# Properties predicted by machine learning for real and hypothetical materials

formula & functional & remark & valence band offset E$_{v}$(first layer) − E$_{v}$(second layer) [eV] \\
\hline
SrZr$_{0.25}$Ti$_{0.75}$O$_{3}$/PbSnO$_{3}$, (001) orientation, at the in-plane lattice constant of Ba$_{0.5}$Pb$_{0.5}$TiO$_{3}$ & an ML model of a dielectric-dependent hybrid + spin-orbit coupling & this method failed a lab check & -0.51 \\
Sr$_{0.5}$Pb$_{0.5}$TiO$_{3}$/K$_{0.5}$Ag$_{0.5}$NbO$_{3}$, (001) orientation, at the in-plane lattice constant of SrTiO$_{3}$ & an ML model of a dielectric-dependent hybrid + spin-orbit coupling & this method failed a lab check & 0.64 \\
β-Al$_{0.5}$Ga$_{1.5}$O$_{3}$/β-Al$_{1.25}$Ga$_{0.75}$O$_{3}$, (010) orientation, at the in-plane lattice constant of β-Al$_{0.25}$In$_{0.25}$Ga$_{1.5}$O$_{3}$ & an ML model of a dielectric-dependent hybrid + spin-orbit coupling & this method failed a lab check & 0.15 \\
β-AlIn$_{0.25}$Ga$_{0.75}$O$_{3}$/β-Al$_{0.25}$In$_{0.5}$Ga$_{1.25}$O$_{3}$, (001) orientation, at the in-plane lattice constant of β-In$_{0.25}$Ga$_{1.75}$O$_{3}$ & an ML model of a dielectric-dependent hybrid + spin-orbit coupling & this method failed a lab check & -0.26 \\
β-Al$_{0.25}$In$_{0.5}$Ga$_{1.25}$O$_{3}$/β-Al$_{0.75}$Ga$_{1.25}$O$_{3}$, ($\bar{2}$01) orientation, at the in-plane lattice constant of β-Al$_{0.5}$Ga$_{1.5}$O$_{3}$ & an ML model of a dielectric-dependent hybrid + spin-orbit coupling & this method failed a lab check & 0.53 \\
β-Ga$_{2}$O$_{3}$/β-Al$_{1.5}$Ga$_{0.5}$O$_{3}$, (001) orientation, at the in-plane lattice constant of β-Al$_{1.5}$Ga$_{0.5}$O$_{3}$ & an ML model of a dielectric-dependent hybrid + spin-orbit coupling & this method failed a lab check & 0.30 \\
La$_{0.5}$Bi$_{0.5}$LuO$_{3}$/PbSn$_{0.5}$Ti$_{0.5}$O$_{3}$, (001) orientation, at the in-plane lattice constant of PrScO$_{3}$ & an ML model of a dielectric-dependent hybrid + spin-orbit coupling & this method failed a lab check & 0.24 \\
PbTiO$_{3}$/BiInO$_{3}$, (001) orientation, at the in-plane lattice constant of YLuO$_{3}$ & an ML model of a dielectric-dependent hybrid + spin-orbit coupling & this method failed a lab check & 0.30 \\
β-Al$_{0.25}$In$_{0.25}$Ga$_{1.5}$O$_{3}$/β-AlGaO$_{3}$, (001) orientation, at the in-plane lattice constant of β-Al$_{1.25}$Ga$_{0.75}$O$_{3}$ & an ML model of a dielectric-dependent hybrid + spin-orbit coupling & this method failed a lab check & 0.19 \\
AgNbO$_{3}$/LaScO$_{3}$, (001) orientation, at the in-plane lattice constant of AgNbO$_{3}$ & an ML model of a dielectric-dependent hybrid + spin-orbit coupling & this method failed a lab check & 0.79 \\
SrSnO$_{3}$/YInO$_{3}$, (001) orientation, at the in-plane lattice constant of SrZr$_{0.5}$Sn$_{0.5}$O$_{3}$ & an ML model of a dielectric-dependent hybrid + spin-orbit coupling & this method failed a lab check & -0.78 \\
β-AlGaO3/β-Al1.5Ga0.5O3 on β-Al0.25Ga1.75O3(−201) & an ML model of a dielectric-dependent hybrid + spin-orbit coupling & this method failed a lab check & 0.19 \\
SrHf0.5Sn0.5O3/SrZrO3 on BaHf0.25Ge0.75O3(001) & an ML model of a dielectric-dependent hybrid + spin-orbit coupling & this method failed a lab check & -0.16 \\
SrTiO$_{3}$/Ba$_{0.5}$Pb$_{0.5}$SnO$_{3}$, (001) orientation, at the in-plane lattice constant of SrTiO$_{3}$ & an ML model of a dielectric-dependent hybrid + spin-orbit coupling & this method failed a lab check & 0.07 \\
KTaO3/NaNbO3 on LaScO3(001) & an ML model of a dielectric-dependent hybrid + spin-orbit coupling & this method failed a lab check & -0.19 \\
β-Al$_{0.5}$In$_{0.25}$Ga$_{1.25}$O$_{3}$/β-Al$_{0.5}$Ga$_{1.5}$O$_{3}$, ($\bar{2}$01) orientation, at the in-plane lattice constant of β-Al$_{0.25}$Ga$_{1.75}$O$_{3}$ & an ML model of a dielectric-dependent hybrid + spin-orbit coupling & this method failed a lab check & 0.19 \\
PbTiO$_{3}$/LaAl$_{0.5}$Sc$_{0.5}$O$_{3}$, (001) orientation, at the in-plane lattice constant of La$_{0.5}$Y$_{0.5}$Sc$_{0.5}$Lu$_{0.5}$O$_{3}$ & an ML model of a dielectric-dependent hybrid + spin-orbit coupling & this method failed a lab check & 1.09 \\
SrZrO$_{3}$/AgSbO$_{3}$, (001) orientation, at the in-plane lattice constant of LSAT & an ML model of a dielectric-dependent hybrid + spin-orbit coupling & this method failed a lab check & -0.95 \\
β-Al$_{0.75}$Ga$_{1.25}$O$_{3}$/β-Al$_{1.5}$In$_{0.25}$Ga$_{0.25}$O$_{3}$, (010) orientation, at the in-plane lattice constant of β-Lu$_{2}$S$_{3}$ & an ML model of a dielectric-dependent hybrid + spin-orbit coupling & this method failed a lab check & 0.22 \\
LaGaO$_{3}$/PbHf$_{0.25}$Ge$_{0.75}$O$_{3}$, (001) orientation, at the in-plane lattice constant of Ba$_{0.5}$Pb$_{0.5}$Zr$_{0.5}$Ge$_{0.5}$O$_{3}$ & an ML model of a dielectric-dependent hybrid + spin-orbit coupling & this method failed a lab check & -0.77 \\
β-Al$_{1.5}$Ga$_{0.5}$O$_{3}$/β-Al$_{1.25}$In$_{0.5}$Ga$_{0.25}$O$_{3}$, (001) orientation, at the in-plane lattice constant of β-AlGaO$_{3}$ & an ML model of a dielectric-dependent hybrid + spin-orbit coupling & this method failed a lab check & -0.33 \\
β-Ga$_{2}$O$_{3}$/β-Al$_{1.25}$Ga$_{0.75}$O$_{3}$, ($\bar{2}$01) orientation, at the in-plane lattice constant of β-Al$_{0.25}$Ga$_{1.75}$O$_{3}$ & an ML model of a dielectric-dependent hybrid + spin-orbit coupling & this method failed a lab check & 0.28 \\
β-Al$_{1.5}$Ga$_{0.5}$O$_{3}$/β-Ga$_{2}$O$_{3}$, (001) orientation, at the in-plane lattice constant of β-Al$_{0.5}$In$_{0.5}$GaO$_{3}$ & an ML model of a dielectric-dependent hybrid + spin-orbit coupling & this method failed a lab check & -0.26 \\
β-Al$_{1.25}$Ga$_{0.75}$O$_{3}$/β-Al$_{0.5}$In$_{0.25}$Ga$_{1.25}$O$_{3}$, (010) orientation, at the in-plane lattice constant of β-Ga$_{2}$O$_{3}$ & an ML model of a dielectric-dependent hybrid + spin-orbit coupling & this method failed a lab check & -0.16 \\